Surrogate-model predictions

| compound | theory | remark | ideal work of separation [J m⁻²] |
|---|---|---|---|
| YScO3(100) with a Sc3InN(110) overlayer | surrogate r2SCAN+rVV10 | this method failed a lab check: work of separation | 1.74 |
| Mg2Ge(110) with a Ta2B(101) overlayer | surrogate r2SCAN+rVV10 | this method failed a lab check: work of separation | 2.63 |